Rough figures, taken from calculations and perturbed at random

Task: estimate the approximate HSE06 result for the Li(Ga)-Zn(Ga) associate in wurtzite gallium mononitride (P6₃mc, no. 186) (remark: the host may rearrange around Li_Ga–Zn_Ga(+1); a lower state of Li_Ga–Zn_Ga(+1) may be missing; the host may rearrange around Li_Ga–Zn_Ga(0)).
Answer: (+1/0) charge transition level below the CBM 2.54 eV

Task: estimate the approximate HSE06 result for Mg on Zr's site next to Ta on Zr's site in monoclinic ZrO2 (P21/c).
Answer: (-1/-2) charge transition level below the CBM 0.4 eV

Q: What does approximate HSE06 give for N vacancy in Si2N2O (Cmc21) (remark: v_N(+3) can rearrange into a lower defect; v_N can rearrange into a lower defect)?
A: The (+3/+1) charge transition level below the CBM is 5.56 eV.

Q: What does approximate HSE06 give for the Sn(Si)-Vac(O) associate in α-quartz silicon(IV) oxide (remark: Sn_Si–v_O(+2) may not be converged)?
A: The (+2/0) charge transition level below the CBM is 5.62 eV.

Q: What does approximate HSE06 give for the S(C)-Fᵢ associate in 4H-carborundum (P6₃mc, no. 186)?
A: The (+1/0) charge transition level below the CBM is 0.31 eV.

Q: What does approximate HSE06 give for Fᵢ in elemental silicon-I?
A: The (+1/-1) charge transition level below the CBM is 0.22 eV.

Task: estimate the approximate HSE06 result for the Si(La)-Zr(La) associate in hexagonal lanthanum(III) oxide (remark: the host may rearrange around Si_La–Zr_La(0)).
Answer: (+2/0) charge transition level below the CBM 0.84 eV

Task: estimate the approximate HSE06 result for Be on C's site next to Be on C's site in C (Fd-3m).
Answer: (0/-1) charge transition level below the CBM 3.93 eV